# ML estimates for known or invented materials (not first-principles results)

[ML-HSE06 with spin-orbit coupling where it matters, over all directions] Li2HgSiTe4 (I-42m): electron band mass = 0.274 m0
[ML-r2SCAN+rVV10] AlZn2HgSe3S (P21): electron band mass = 0.242 m0
[ML-r2SCAN+rVV10] Hg2ZrO4 (C2/c): electron band mass = 0.66 m0
[ML-r2SCAN+rVV10] AlGaSeS2 (Cmc21): electron band mass = 0.42 m0
[ML-r2SCAN+rVV10] La3ScTe6 (Pnnm): electron band mass = 0.52 m0
[ML-r2SCAN+rVV10] ZnCl2·10H2O (C2/m): electron band mass = 0.50 m0
[ML-r2SCAN] Ca2WTeO8 (I-4): electron band mass = 1.20 m0
[ML-r2SCAN+rVV10] C13H17NO2S (P-1): electron band mass = 6.8 m0
[ML-r2SCAN] C7H5AgN4 (P21/c): electron band mass = 3.9 m0
[ML-r2SCAN] Cu11P6O26 (P-1): electron band mass = 20.9 m0
[ML-r2SCAN+rVV10] RbNaNiAs2 (Cmcm): electron band mass = 0.63 m0
[ML-r2SCAN] CsLi6TaO6 (R-3m): electron band mass = 2.48 m0